ML-r2SCAN+rVV10 predicts that Au5Pd20VCa21 (Cmmm, orthorhombic) has a modulus of rigidity of 27 GPa.

ML-r2SCAN+rVV10 gives ZnCu2RhBa4 (P-6m2, hexagonal) a modulus of rigidity of 5 GPa.

ML-r2SCAN predicts that Cr3Co48GeIr5W23 (P2_1/m, monoclinic) has a modulus of rigidity of 133 GPa.

ML-r2SCAN+U predicts that TiNiCo2O6 (Amm2, orthorhombic) has a modulus of rigidity of 88 GPa.

ML-r2SCAN+rVV10 predicts that YRb3F6 (Fm-3m, cubic) has a modulus of rigidity of 10 GPa.

ML-r2SCAN predicts that NdBC (P212121) has a modulus of rigidity of 64 GPa.

ML-r2SCAN+rVV10 gives Cs2SnHg3GeS8 (P-1) a modulus of rigidity of 9 GPa.

ML-r2SCAN gives BiLuBa2O6 (R-3, rhombohedral) a modulus of rigidity of 69 GPa.